Estimates, from a fitted model

Columns: ML-estimated lattice component of the thermal conductivity [W/(m K)]; ML-estimated Debye temperature [K]; ML-estimated linear thermal expansion coefficient [10⁻⁶/K]
AlFe4Nd is 5.9 347 11.9
Ca0.98Os0.2Fe3.8Sb12.08 is 1.5 291 13.7
La8Lu3Sn3O5 is 2.9 234 12.1
AsCaLi is 3.3 386 17.2
YbMg2Zn2 is 3.1 257 20.1
AlBi4Te7 is 0.63 156 15.6
AsBaTe3 is 0.53 160 17.7
Cu3MoP7 is 5.8 462 8.8